Calculated results with some random noise added

| Compound | Case | Theory | Hopping barrier for long-range diffusion (in all three dimensions) [eV] |
|---|---|---|---|
| GaAs | O on interstitial sites with charge 0, zinc-blende | approximate HSE06 | 1.56 |